Output of a DFT surrogate for real and hypothetical materials:

h-BN monolayer in contact with In(001) was studied in ML-r2SCAN+rVV10, where its unrelaxed work of adhesion equals 0.28 J m-2.

ZrSe3 monolayer in contact with Au(100) was studied in ML-r2SCAN+rVV10, where its unrelaxed work of adhesion equals 1.02 J m-2.

MoSi2N4 monolayer in contact with PdTe2 was studied in ML-r2SCAN+rVV10, where its unrelaxed work of adhesion equals 0.27 J m-2.

monolayer SnSe2 on Zn(10-10) was studied in ML-r2SCAN+rVV10, where its unrelaxed work of adhesion equals 0.64 J m-2.

monolayer arsenene on Y(0001) was studied in ML-r2SCAN+rVV10, where its unrelaxed work of adhesion equals 4.03 J m-2.

Within ML-r2SCAN+rVV10, GaS monolayer in contact with TaC(100) is found to have an unrelaxed work of adhesion of 0.70 J m-2.

Within ML-r2SCAN+rVV10, BiOBr monolayer in contact with Os(0001) is found to have an unrelaxed work of adhesion of 0.50 J m-2.

Within ML-r2SCAN+rVV10, monolayer MoSSe (S side down) on Nb(110) is found to have an unrelaxed work of adhesion of 2.16 J m-2.

PbI2 monolayer in contact with Os(10-10) was studied in ML-r2SCAN+rVV10, where its unrelaxed work of adhesion equals 0.85 J m-2.

Within ML-r2SCAN+rVV10, phosphorene monolayer in contact with Sb(0001) is found to have an unrelaxed work of adhesion of 0.31 J m-2.

ZrNCl monolayer in contact with TiTe2 was studied in ML-r2SCAN+rVV10, where its unrelaxed work of adhesion equals 0.22 J m-2.

Within ML-r2SCAN+rVV10, monolayer phosphorene on CoSi2(111) is found to have an unrelaxed work of adhesion of 1.28 J m-2.

Within ML-r2SCAN+rVV10, arsenene monolayer in contact with NiAl(110) is found to have an unrelaxed work of adhesion of 1.11 J m-2.

Within ML-r2SCAN+rVV10, MoS2 monolayer in contact with Pd(100) is found to have an unrelaxed work of adhesion of 1.66 J m-2.

monolayer WSi2N4 on Hf(10-10) was studied in ML-r2SCAN+rVV10, where its unrelaxed work of adhesion equals 0.65 J m-2.

Within ML-r2SCAN+rVV10, arsenene monolayer in contact with W(100) is found to have an unrelaxed work of adhesion of 5.23 J m-2.